Predictions of a model fitted to DFT

[ML-DFT-r2SCAN] Mg3B2N4 (P-6): shear modulus G = 39 GPa
[ML-r²SCAN+U] ordered Cr2Mo2.25W0.75O12 (I4/mmm): shear modulus G = 46 GPa
[ML-DFT-r2SCAN] DyMn2O5 (Cmce): shear modulus G = 83 GPa
[ML-DFT-r2SCAN] SrIrGa5 (P4/mmm): shear modulus G = 46 GPa